monolayer gallium(II) sulfide on a palladium ditelluride electrode by ML-r2SCAN+rVV10 => unrelaxed W_sep 0.22 J/m²
monolayer germanium monosulfide on a bismuth(01-12) electrode by ML-r2SCAN+rVV10 => unrelaxed W_sep 0.41 J/m²
monolayer HfSe2 on TiTe2 by ML-r2SCAN+rVV10 => unrelaxed W_sep 0.26 J/m²
monolayer Bi2Se3 on Co(10-10) by ML-r2SCAN+rVV10 => unrelaxed W_sep 3.24 J/m²
monolayer palladium diselenide on an iron(110) electrode by ML-r2SCAN+rVV10 => unrelaxed W_sep 3.82 J/m²
monolayer platinum ditelluride on a vanadium diselenide electrode by ML-r2SCAN+rVV10 => unrelaxed W_sep 0.32 J/m²
monolayer MoSe2 on ZrTe2 by ML-r2SCAN+rVV10 => unrelaxed W_sep 0.27 J/m²
monolayer molybdenum disulfide on a zirconium carbide (100) electrode by ML-r2SCAN+rVV10 => unrelaxed W_sep 0.58 J/m²
monolayer zirconium diselenide on a cobalt(10-10) electrode by ML-r2SCAN+rVV10 => unrelaxed W_sep 1.30 J/m²
monolayer WSSe (Se side down) on Al(110) by ML-r2SCAN+rVV10 => unrelaxed W_sep 0.48 J/m²
monolayer gallium telluride on a zirconium(0001) electrode by ML-r2SCAN+rVV10 => unrelaxed W_sep 2.22 J/m²
monolayer MoSSe (Se side down) on an iron(110) electrode by ML-r2SCAN+rVV10 => unrelaxed W_sep 1.38 J/m²
monolayer tin disulfide on an aluminum(100) electrode by ML-r2SCAN+rVV10 => unrelaxed W_sep 7.55 J/m²
monolayer α-In2Se3 (tetrahedral indium down) on a vanadium disulfide electrode by ML-r2SCAN+rVV10 => unrelaxed W_sep 0.25 J/m²
monolayer molybdenum disulfide on a Td-WTe2 electrode by ML-r2SCAN+rVV10 => unrelaxed W_sep 0.27 J/m²
monolayer molybdenum ditelluride on a zirconium silicon selenide electrode by ML-r2SCAN+rVV10 => unrelaxed W_sep 0.31 J/m²